According to ML-DFT-HSE06, BaTiNiAs2 [No. 119] has an estimated E_gap of 0.11 eV.
According to ML-DFT-HSE06, CaSb5Ag [No. 119] has an estimated E_gap of 0.00 eV.
According to ML-DFT-HSE06, CsGaH3 [No. 12] has an estimated E_gap of 4.04 eV.
At the ML-DFT-HSE06 level, Cr4Ga3Te5Se5 [No. 127] shows an estimated E_gap of 0.08 eV.